compound; space group; case; functional; heat of solution with respect to the pure elemental solute [eV]
Ti; P63/mmc; dilute Nb solute; ML-r²SCAN; 0.39
Se (selenium); Fm-3m; dilute-limit Ge incorporation; ML-r²SCAN; -0.54